C20Br22F4Hg2N4O2 in P-1, triclinic
functional: ML-DFT-HSE06
estimated E_g: 2.19 eV

SrRhF6 in R-3
functional: ML-DFT-HSE06
estimated E_g: 2.25 eV

AlHgON in Pca2_1, orthorhombic
functional: ML-DFT-HSE06
estimated E_g: 1.78 eV

CoLiK2H6 in Pnnm, orthorhombic
functional: ML-DFT-HSE06
estimated E_g: 4.34 eV

Pt3FeMg2Si4 in P-4m2, tetragonal
functional: ML-DFT-HSE06
estimated E_g: 0.00 eV

SnSr2S2Se2 in P1, triclinic
functional: ML-DFT-HSE06
estimated E_g: 2.85 eV

Co2Mn2Sc2O9 in Cc, monoclinic
functional: ML-GW (G0W0@HSE06)
estimated E_g: 2.32 eV

WRaF6 in R-3m, rhombohedral
functional: ML-DFT-HSE06
estimated E_g: 1.99 eV

HgAg2SiSe4 in I-42m, tetragonal
functional: ML-HSE06+D3
estimated E_g: 0.94 eV

AlLiRb2Sb2 in Ibam, orthorhombic
functional: ML-DFT-HSE06
estimated E_g: 1.64 eV

RhMnAgO4 in Imma, orthorhombic
functional: ML-DFT-HSE06
estimated E_g: 1.57 eV

Ba4GeRuO8 in Cmmm, orthorhombic
functional: ML-DFT-HSE06
estimated E_g: 1.95 eV

WSc2Zr2O10 in C2/m, monoclinic
functional: an ML model of an optimally tuned hybrid with spin-orbit coupling
estimated E_g: 4.37 eV

Os3PaB in P6_3/mmc, hexagonal
functional: ML-DFT-HSE06
estimated E_g: 0.00 eV

Cs2S2O3·H2O in C2/m, monoclinic
functional: ML-DFT-HSE06
estimated E_g: 5.12 eV

Te3Pt2 in Pm, monoclinic
functional: ML-DFT-HSE06
estimated E_g: 0.00 eV

Mo2HgTe4 in P-6m2, hexagonal
functional: ML-DFT-HSE06
estimated E_g: 1.15 eV

Gd7Sc8RuO16 in R3m
functional: ML-DFT-HSE06
estimated E_g: 0.05 eV

Pr2SrSe4 in I-42d, tetragonal
functional: ML-DFT-HSE06
remark: 4f levels left out
estimated E_g: 2.55 eV

Au3In14CdNb3Cs8 in P2_1/m, monoclinic
functional: ML-DFT-HSE06
estimated E_g: 0.53 eV

GaLuF6 in R-3, rhombohedral
functional: ML-DFT-HSE06
estimated E_g: 8.94 eV

LaBO3 in Pmmn
functional: ML-DFT-HSE06
estimated E_g: 6.36 eV

Mo2Rb2O7 in C2/c, monoclinic
functional: ML-GW (G0W0@r²SCAN)
estimated E_g: 6.97 eV

C12H14O7 in P2_1, monoclinic
functional: ML-DFT-HSE06
estimated E_g: 5.25 eV